ML-r²SCAN gives the (211) facet of BaAu in Pm-3m a vacuum work function of 2.27 eV.
ML-r²SCAN gives Fe0.57B0.32W0.11 amorphous alloy (remark: a learned potential made the glass; the modulus is about 15% above a fully relaxed glass's) a modulus of elasticity of 214 GPa.
ML-r2SCAN, quasi-harmonic to first order predicts that TiPdIr2 in P4/mmm has a r2SCAN-calculated average linear thermal expansivity at T = 300 K of 7.9 ppm/°C.
ML-r²SCAN gives the (11-20) facet of PtRu8 in R-3 a vacuum work function of 4.61 eV.